ML-r2SCAN+rVV10 gives Ca2PbGeTe4 [Pm] an electron DOS mass m_de of 0.66 m0.

ML-r2SCAN+rVV10 shifted to the HSE06 gap predicts that Si8Te12S3 [#15] has a predicted absorption onset relative to the band gap of 0.249 eV.

ML-r2SCAN+U gives TiMg(AsO4)2 [#119] a c-axis hole effective mass of 5.7 m0.

ML-r2SCAN+U gives NaHgF3 [#198] a vibrational Helmholtz energy A_vib at 600 K of -145 meV atom⁻¹.

ML-DFT (r2SCAN) predicts that La2CoCuAu [#63] has an interband ε_2 at 3 eV of 10.4.

ML-r2SCAN+rVV10 predicts that Ge2H10C5N5O2 [#143] has an energy separation to the next conduction band of 0.36 eV.

ML-DFT (r2SCAN) gives CuSe (copper(II) selenide) [#160] an ε_1 at 633 nm of -1.5.

ML-r2SCAN+rVV10 predicts that YSiTe3 [#162] (at 300 K) has a frequency below which phonons contribute 90% of κ_L of 65.0 cm^-1.

ML-r2SCAN+rVV10 shifted to the HSE06 gap predicts that CsHgPuSe3 [Cmcm] has an α_dir(589 nm) of 1.4 per μm.

ML-DFT (r2SCAN) gives TbMn12B6 [#166] a Ranganathan–Ostoja-Starzewski anisotropy index of 0.166.

ML-DFT (r2SCAN) predicts that EuTi5Ir4Pd [#174] (remark: probably metallic, and in good metals electrons carry most of the heat) has a glass limit of κ_lat of 0.771 W m⁻¹ K⁻¹.

ML-DFT (r2SCAN) gives TiRh2Pt [P-4m2] a V/N of 14.3 Å³ per atom.

ML-DFT (r2SCAN) gives Sc4CuN2 [#63] a reflectance at 633 nm of 35.8 %.

ML-r2SCAN+rVV10 predicts that Si0.79Zr0.21O0.32N1.12 glass (remark: a learned potential made the glass) has a mean number of nearest neighbours around a cation of 4.37.

ML-hybrid DFT (HSE06) gives PaGeO4Br [#15] a predicted min. direct gap (incl. SOC) of 3.36 eV.

ML-r2SCAN with spin–orbit coupling gives Mg3TeH18C11 [C2/m] a valence-band spin-splitting constant of 0.0000 eV Å.